Crystal	Theory	Remark	Result
interface of strontium hafnate with Sr0.5Pb0.5Hf0.75Sn0.25O3 grown on LaScO3(001)	an ML model of a dielectric-dependent hybrid+SOC	this method failed a lab check	valence band step from Sr0.5Pb0.5Hf0.75Sn0.25O3 to SrHfO3 -1.12 eV
SrHfO3/BiScO3 on AgNbO3(001)	an ML model of a dielectric-dependent hybrid+SOC	this method failed a lab check	valence band step from BiScO3 to SrHfO3 -1.37 eV
interface of β-Ga2O3 with β-Al1.5Ga0.5O3 grown on β-AlIn0.5Ga0.5O3(−201)	an ML model of a dielectric-dependent hybrid+SOC	this method failed a lab check	valence band step from β-Al1.5Ga0.5O3 to β-Ga2O3 0.35 eV
interface of calcium hafnate with CaZr0.75Ti0.25O3 grown on NdGaO3(001)	an ML model of a dielectric-dependent hybrid+SOC	this method failed a lab check	valence band step from CaZr0.75Ti0.25O3 to CaHfO3 -0.05 eV
interface of β-Al1.5Ga0.5O3 with β-AlIn0.25Ga0.75O3 grown on β-AlGaO3(001)	an ML model of a dielectric-dependent hybrid+SOC	this method failed a lab check	valence band step from β-AlIn0.25Ga0.75O3 to β-Al1.5Ga0.5O3 -0.22 eV
interface of lanthanum scandate with K0.5Ag0.5Ta0.75Nb0.25O3 grown on YLuO3(001)	an ML model of a dielectric-dependent hybrid+SOC	this method failed a lab check	valence band step from K0.5Ag0.5Ta0.75Nb0.25O3 to LaScO3 -0.32 eV
β-Al0.75Ga1.25O3/β-In0.25Ga1.75O3 on β-Al0.5In0.25Ga1.25O3(−201)	an ML model of a dielectric-dependent hybrid+SOC	this method failed a lab check	valence band step from β-In0.25Ga1.75O3 to β-Al0.75Ga1.25O3 -0.20 eV
interface of β-Al1.25Ga0.75O3 with β-Al0.5In0.25Ga1.25O3 grown on β-AlIn0.25Ga0.75O3(001)	an ML model of a dielectric-dependent hybrid+SOC	this method failed a lab check	valence band step from β-Al0.5In0.25Ga1.25O3 to β-Al1.25Ga0.75O3 -0.27 eV
interface of potassium niobate with lead titanate grown on PrScO3(001)	an ML model of a dielectric-dependent hybrid+SOC	this method failed a lab check	valence band step from PbTiO3 to KNbO3 -0.87 eV
interface of lanthanum scandate with Sr0.5Ca0.5Sn0.25Ti0.75O3 grown on Ca0.5Pb0.5Zr0.5Sn0.5O3(001)	an ML model of a dielectric-dependent hybrid+SOC	this method failed a lab check	valence band step from Sr0.5Ca0.5Sn0.25Ti0.75O3 to LaScO3 -0.03 eV
interface of BiGaO3 with barium stannate grown on Na0.5Ag0.5NbO3(001)	an ML model of a dielectric-dependent hybrid+SOC	this method failed a lab check	valence band step from BaSnO3 to BiGaO3 1.56 eV
interface of barium titanate with LaGa0.25Sc0.75O3 grown on SrTiO3(001)	an ML model of a dielectric-dependent hybrid+SOC	this method failed a lab check	valence band step from LaGa0.25Sc0.75O3 to BaTiO3 0.27 eV